Surrogate-model predictions

| crystal | method | remark | result |
|---|---|---|---|
| ReO3-type ScF3 (100)/tetragonal RbN3 (112) interface | ML-estimated r2SCAN+rVV10 | - | work of interfacial separation 0.82 J m-2 |
| tetragonal Pt2Si (100)/orthorhombic SrZrO3 (010) interface | ML-estimated r2SCAN+rVV10 | this method failed a lab check: work of separation | work of interfacial separation 1.29 J m-2 |
| tetragonal FePd (001)/cubic V3Sn (110) interface | ML-estimated r2SCAN+rVV10 | - | work of interfacial separation 5.92 J m-2 |
| V(110) on N-ended TaN(10−12) (tungsten carbide structure) | ML-estimated r2SCAN+rVV10 | this method has passed no lab check, and failed one on pairs that react | work of separation (WoS) 4.43 J m-2 |
| Fd-3m LaRu2(100) on Fm-3m KF(100) | ML-estimated r2SCAN+rVV10 | this method failed a lab check: work of separation | work of interfacial separation 0.59 J m-2 |
| hexagonal WS2 (0001)/tetragonal CuGaS2 (103) interface | ML-estimated r2SCAN+rVV10 | - | work of interfacial separation 0.26 J m-2 |
| Cmcm NiB(010) on P-3m1 PtS2(0001) | ML-estimated r2SCAN+rVV10 | this method failed a lab check: work of separation | work of interfacial separation 1.26 J m-2 |
| tetragonal FePt (101)/hexagonal LaGa2 (0001) interface | ML-estimated r2SCAN+rVV10 | - | work of interfacial separation 2.99 J m-2 |
| orthorhombic Ag2BaSnS4 (001)/scheelite-type CaWO4 (112) interface | ML-estimated r2SCAN+rVV10 | - | work of interfacial separation 0.85 J m-2 |
| cubic ZrN (100)/cubic Li2AgSb (110) interface | ML-estimated r2SCAN+rVV10 | this method failed a lab check: work of separation | work of interfacial separation 1.22 J m-2 |
| I4/mmm TiGa3(001) on Pm-3m LuPd(110) | ML-estimated r2SCAN+rVV10 | - | work of interfacial separation 2.45 J m-2 |
| SiO2 (001) [P4_12_12]/Nowotny–Juza LiZnN (100) interface | ML-estimated r2SCAN+rVV10 | - | work of interfacial separation 3.15 J m-2 |
| W (110) bonded to KBr (001) (rock salt structure) | ML-estimated r2SCAN+rVV10 | this method failed a lab check: a work of adhesion's change between two substrates | work of separation (WoS) 0.52 J m-2 |
| L12-ordered CuAu3 (111)/tetragonal TiAlN2 (001) [rock salt (100)] interface | ML-estimated r2SCAN+rVV10 | - | work of interfacial separation 2.2 J m-2 |
| orthorhombic Nb3B4 (001)/hexagonal MoP (10-11) interface | ML-estimated r2SCAN+rVV10 | - | work of interfacial separation 4.65 J m-2 |
| rhombohedral Al2O3 (0001)/tetragonal BaSe3 (100) interface | ML-estimated r2SCAN+rVV10 | - | work of interfacial separation 0.82 J m-2 |
| Rh (111) bonded to VC (110) (rock salt structure) | ML-estimated r2SCAN+rVV10 | this method has passed no lab check, and failed one on pairs that react | work of separation (WoS) 5.05 J m-2 |
| K (110) bonded to TiC (001) (rock salt structure) | ML-estimated r2SCAN+rVV10 | this method has passed no lab check, and failed one on pairs that react | work of separation (WoS) 0.66 J m-2 |
| cubic LaPd3 (111)/hexagonal Pt2B (0001) interface | ML-estimated r2SCAN+rVV10 | - | work of interfacial separation 3.42 J m-2 |
| body-centered cubic V (100)/tetragonal TiAlN2 (110) [rock salt (100)] interface | ML-estimated r2SCAN+rVV10 | - | work of interfacial separation 4.58 J m-2 |
| Pm-3m RbAu(110) on I4/mmm K2MgH4(001) | ML-estimated r2SCAN+rVV10 | - | work of interfacial separation 0.33 J m-2 |
| tetragonal Sn (100)/tetragonal InGaP2 (001) [zincblende (100)] interface | ML-estimated r2SCAN+rVV10 | this method failed a lab check: work of separation | work of interfacial separation 0.82 J m-2 |
| rhombohedral MgPSe3 (0001)/hexagonal GaN (0001)B interface | ML-estimated r2SCAN+rVV10 | - | work of interfacial separation 0.61 J m-2 |
| Fm-3m Pd(100) on P21/m Bi2In4S9(100) | ML-estimated r2SCAN+rVV10 | this method failed a lab check: work of separation | work of interfacial separation 1.59 J m-2 |
| Fd-3m MgCu2(100) on R-3m NaInSe2(11-20) | ML-estimated r2SCAN+rVV10 | this method failed a lab check: work of separation | work of interfacial separation 1.38 J m-2 |
| B2 YbIn (100)/cubic NaCl (110) interface | ML-estimated r2SCAN+rVV10 | this method failed a lab check: work of separation | work of interfacial separation 0.63 J m-2 |
| tetragonal MoSi2 (001)/3C-Ag (100) interface | ML-estimated r2SCAN+rVV10 | - | work of interfacial separation 2.23 J m-2 |
| tetragonal CsAgO (110)/t-ZrO2 (101) interface | ML-estimated r2SCAN+rVV10 | - | work of interfacial separation 0.48 J m-2 |
| orthorhombic Mo2C (010)/face-centered cubic Pd (110) interface | ML-estimated r2SCAN+rVV10 | - | work of interfacial separation 4.35 J m-2 |
| tetragonal CsAgO (101)/TiO2 (101) [I4_1/amd] interface | ML-estimated r2SCAN+rVV10 | - | work of interfacial separation 0.46 J m-2 |
| P-6m2 TaN(11-20) on R-3m B(11-20) | ML-estimated r2SCAN+rVV10 | this method failed a lab check: work of separation | work of interfacial separation 3.39 J m-2 |
| body-centered cubic Na (110)/hexagonal Dy (10-11) interface | ML-estimated r2SCAN+rVV10 | - | work of interfacial separation 0.9 J m-2 |